# A fitted model's guesses (not simulated directly)

We ran ML-DD-RSH-CAM on O on As's site in MgCdSn2As4 (I-4) (remark: further charges may be stable) and found that its transition level above valence band (0/-1) is 0.61 eV. We ran ML-r²SCAN+rVV10 on Y9GeTe6Pt2 (No. 1) and found that its plasma frequency is 1.89 eV.